ML-r2SCAN gives the V(O)^0 defect in Zr3TiO (Pm-3m) (O-rich limit) a defect formation energy of 6.33 eV. ML-r²SCAN+rVV10 predicts that the V(Se)^0 defect in Tl2Hg2Se3 (I213) (Se-rich limit) has a defect formation energy of 1.48 eV. ML-HSE06 gives the V(O)^0 defect in Na2CeO3 (C2/m) (O-rich limit) a defect formation energy of 5.33 eV. ML-r2SCAN gives the V(O)^0 defect in CaHf(BO3)2 (R-3) (O-rich limit) a defect formation energy of 6.84 eV.